Output of a DFT surrogate for possibly hypothetical materials (not simulated directly):

ML-DFT-r2SCAN run on Ca3Fe8P (calcium iron phosphide) (space group R3m) finished: electronic DOS at the Fermi energy = 0.546 per eV per atom
ML-DFT-r2SCAN run on Bi-Mg-Ni compound BiMg3Ni8 (space group R3m) finished: volume per atom = 13.3 Å³/atom
ML-r2SCAN+rVV10 run on ordered YTe0.75S0.25 (space group R-3m) finished: ρλ along the worst axis = 72 ×10⁻¹⁶ Ω m²
ML-DFT-r2SCAN run on Mg-Pd-Ga compound Mg4Pd2Ga3 (space group C2/m) finished: ε_2 at 2 eV excluding the intraband (Drude) term = 17.9
ML-DFT-r2SCAN run on Cd2Hf3O8 (cadmium hafnium oxide) (space group P63mc) finished: sum of infrared (IR) band intensities = 11356 km/mol
ML-DFT-r2SCAN run on MnZrC2 (manganese zirconium carbide) (space group I41/amd) finished: current spin polarization = 2 %
ML-DFT-r2SCAN run on FeZnAlB2 (iron zinc aluminum boride) (space group Amm2) finished: current spin polarization = 26 %
ML-DFT-r2SCAN run on Ca-Cr-Ni compound Ca2Cr2Ni15 (space group R-3m) finished: volume per atom = 12.5 Å³/atom